| crystal | space group | functional | permittivity at 633 nm (ε1) |
|---|---|---|---|
| Y3Ir2PdHf2Sn | Amm2 | ML-r2SCAN | 1.5 |
| SrRuZnSb | P4/nmm | ML-r2SCAN | -1.9 |
| ordered Zr0.25Ti0.75Si | Pmmn | ML-r2SCAN | 2.0 |
| C5RhPt4 | P4/mmm | ML-r2SCAN | -3.0 |
| SrPdSn2Al | I4mm | ML-r2SCAN | -2.9 |
| In4Sn9Rh3Au6 | P4/mmm | ML-r2SCAN | -11.5 |
| RuCoNiW | F-43m | ML-r2SCAN | 0.9 |
| LaBe13 | Fm-3c | ML-r2SCAN | 4.1 |
| Mg3Pd2Pt3 | Pmmm | ML-r2SCAN | -7.1 |
| La5ZnAl4 | P4/mmm | ML-r2SCAN | -3.5 |
| Eu2YSi2P4Rh6 | I4/mmm | ML-r2SCAN | 1.4 |
| CaScGa2 | P4/mmm | ML-r2SCAN | 0.0 |
| Pd9GaIn2 | P4/mmm | ML-r2SCAN | -7.8 |
| ordered SrSi2Sn0.5Ge1.5 | P-4m2 | ML-r2SCAN | 5.4 |
| Ti2Sn3 | Fdd2 | ML-r2SCAN | 3.1 |
| Sb4IrPS2 | Pmm2 | ML-r2SCAN+rVV10 | 17.0 |
| Ca2Ru6Ga | C2/m | ML-r2SCAN | -4.8 |
| Li4EuIn | I4/mmm | ML-r2SCAN | -8.1 |
| La6N5 | R3 | ML-r2SCAN | 4.6 |
| BaFe2Cr4 | I4/mmm | ML-r2SCAN | 4.2 |
| Mo19N27 | P31m | ML-r2SCAN | 13.6 |
| NiZnBe4 | I4/mcm | ML-r2SCAN | -1.0 |
| La2Ti6Zn6Pd9Ru2 | Amm2 | ML-r2SCAN | -0.6 |
| Pr2Ir3Al | R-3m | ML-r2SCAN | 1.2 |